| Crystal | Symmetry | Method | Remark | Result |
|---|---|---|---|---|
| Ga₂In₂NaRb₂FrBr₁₆ | R3̄ | ML-r2SCAN+rVV10 | - | hole mass 6.9 m_e |
| Sn₂LuCaP₅O₁₉ | P312 | ML-r2SCAN meta-GGA | - | formation energy -2.60 eV per atom |
| amorphous SiO2/HfO2 with an oxide layer of 75% Zr and 25% Sn | - | ML-r2SCAN meta-GGA | a learned potential made the glass; this method failed a lab check; the HfO2 is largely crystalline | threshold shift -0.140 V |
| BiAcOSe₂ | P4̄2m | ML-r2SCAN+rVV10 | - | hole mass 0.39 m_e |
| 1L SnSe/Pt(110) interface | - | ML-r2SCAN+rVV10 | - | unrelaxed work of separation 3.30 J/m² |
| two-layer MoCoTeO₆ | - | ML-r2SCAN+rVV10 | this method failed a lab check | work of separation 0.543 J/m² |
| SrPd2SnP | P4/nmm | ML-r2SCAN meta-GGA | - | phonon-limited resistivity at 300 K 25.6 μΩ cm |
| monoclinic MoO₂(100) on an orthorhombic AlInN₂(100) [wurtzite (11-20)] substrate, lattice match 2 | - | ML-r2SCAN+rVV10 with HSE06 band edges | this method failed a lab check | electron barrier 0.59 eV |